# Output of a DFT surrogate (not first-principles results)

With ML-r²SCAN, we obtain for K3PrSi2O7 (P6_3/mcm, no. 193) a widest phonon gap of 229 cm-1. With ML-r2SCAN+U, we obtain for SrCoAsO6 (P312) a widest phonon gap of 43 cm-1. Calculations on AgCd2GaSe2S2 (Cm) with ML-r2SCAN+rVV10 yield a widest phonon gap of 30 cm-1. Calculations on CdMnCoO4 (Imma) with ML-r2SCAN+U yield a widest phonon gap of 0 cm-1. With ML-r2SCAN+rVV10, we obtain for In3Ag2SnHgTe5Se (P4mm, no. 99) a widest phonon gap of 6 cm-1. Calculations on LaYb2ScTa4Ti2 (I4/mmm) with ML-r²SCAN yield a widest phonon gap of 8 cm-1. Calculations on Cs2PdBr4 (P4/mmm, no. 123) with ML-r2SCAN+rVV10 yield a widest phonon gap of 53 cm-1. Calculations on Ba2CaBiAs (Cmc2_1, no. 36) with ML-r2SCAN+rVV10 yield a widest phonon gap of 10 cm-1.